Estimates for ideal, clean interfaces

## C2/m Ni3Sn4(001) on I4/mmm Ca4Sb2O(001)
ML-estimated r²SCAN+rVV10 results
remark: this method failed a lab check: work of separation
W_sep: 1.01 J m-2

## Sn(100) covered by Nb5Si3(101)
ML-estimated r²SCAN+rVV10 results
W_sep: 2.58 J m-2

## Fm-3m K2SnCl6(111) on P21/m V2O5(001)
ML-estimated r²SCAN+rVV10 results
W_sep: 0.18 J m-2

## NbRh3(111) covered by Pd3Sn(111)
ML-estimated r²SCAN+rVV10 results
W_sep: 4.23 J m-2

## SrTe(100) covered by Sn(100)
ML-estimated r²SCAN+rVV10 results
remark: this method failed a lab check: work of separation
W_sep: 0.48 J m-2

## Fm-3m Al(110) on Pnma NiSi(011)
ML-estimated r²SCAN+rVV10 results
W_sep: 2.38 J m-2

## Pnma MgB4(001) on P63/mmc GaSe(0001)
ML-estimated r²SCAN+rVV10 results
W_sep: 0.33 J m-2

## Ir(111) on MgTiO3(0001) (ilmenite structure)
ML-estimated r²SCAN+rVV10 results
remark: this method failed a lab check: a work of adhesion's change between two substrates
W_sep: 0.99 J m-2